# Neural-network predictions for materials that may not exist (not simulated directly)

Calculations on the LaPO4(010)–CuPd(110) interface with ML-r2SCAN+rVV10 with HSE06 band edges yield a Schottky barrier Φ_n of 3.98 eV.
With ML-DFT (r2SCAN), we obtain for Y3Ga on a-Al2O3 (remark: a learned potential made the glass; this method failed a lab check) a metal gate effective work function of 3.38 eV.
With ML-DFT (r2SCAN), we obtain for the (0001) surface of Rh5Ge3 [P63/mcm] an E_vac − E_F of 4.39 eV.
Calculations on HfGaSi [P-6m2, no. 187] with ML-DFT (r2SCAN) yield an electrical resistivity at 300 K of 25.4 μΩ cm.
Calculations on Hf2TiN2 [R-3m] with ML-DFT (r2SCAN) yield a predicted band gap E_g of 0.00 eV.
With ML-RPBE, we obtain for the (10-110) surface of Ti4ZrC5 [R-3m] a H adsorption energy (RPBE) of -0.53 eV.
With ML-RPBE, we obtain for the V3Pd4Ge4 (11-2) surface [P1, no. 1] an O adsorption energy (RPBE) of -0.87 eV.
With ML-r2SCAN+rVV10, we obtain for the (10-10) surface of NiTe2 [P63mc] an E_vac − E_F of 4.82 eV.
Calculations on Na2HAsO4 [P21, no. 4] with ML-DFT (r2SCAN) yield a high-frequency dielectric constant ε_∞ of 2.44.
Calculations on Al2O3-ZrO2-HfO2 glass (molar ratio 34.2:40.3:25.5) with ML-r2SCAN with HSE06's shift (remark: a learned potential made the glass; this method failed a lab check) yield a predicted optical band gap E_g from the Tauc plot of 5.47 eV.
With ML-DFT (r2SCAN), we obtain for the (30-1) surface of Li5Ni4AlHf2O12 [C2] an ionisation energy of 4.62 eV.
With ML-DFT (r2SCAN), we obtain for Li2CuAsS4 [Pmn21, no. 31] (remark: without LO-TO splitting) an ω_max(Γ) of 425 cm-1.
With ML-DFT (r2SCAN), we obtain for Cu2DyUO6 [Fm-3m] a shear modulus of 45.0 GPa.
Calculations on SrY2Mg [P4mm, no. 99] with ML-DFT (r2SCAN) yield a formation enthalpy of 0.03 eV/atom.
With ML-r2SCANh, we obtain for Mg3Ga4Co2Sn3Bi6O26 [R-3] a high-frequency dielectric constant ε_∞ of 4.64.
With ML-hybrid DFT (HSE06), we obtain for Ca6Mg6As3P5 [I4/mmm] a predicted band gap E_g of 1.66 eV.
With ML-DFT (r2SCAN), we obtain for Ti7V7Fe3B29 [P-3, no. 147] a shear modulus of 237 GPa.
Calculations on KBi23S34 [Amm2] with ML-hybrid DFT (HSE06) yield a high-frequency dielectric constant ε_∞ of 10.6.
Calculations on a BaMg2P2(10-11) [P-3m1]/MoSe2(0001) [P63/mmc] stack with ML-r2SCAN+rVV10 with HSE06 band edges yield a hole barrier from the film into the substrate of 0.78 eV.
Calculations on Si0.46875Ge0.53125/Si0.71875Ge0.28125 on GaAs(110) with ML-HSE06 + spin-orbit coupling (remark: this method failed a lab check) yield an electron barrier from the first layer into the second layer of -0.16 eV.
Calculations on monolayer phosphorene/Al(110) with ML-r2SCAN+rVV10 yield a rigid work of separation of 0.93 J/m².
With ML-hybrid DFT (HSE06), we obtain for the Zn2Cd4W3S5O10 (11-2) surface [P-1, no. 2] (from the bulk band edges) an ionisation energy of 6.82 eV.
Calculations on Ca3TiO5 [R-3m] with ML-r2SCAN0 yield a high-frequency dielectric constant ε_∞ of 3.38.
With ML-DFT (r2SCAN), we obtain for amorphous SiO2/HfO2 with an oxide layer of 50% Ag and 50% Be (remark: a learned potential made the glass; this method failed a lab check; the HfO2 is largely crystalline) a V_t shift of -0.625 V.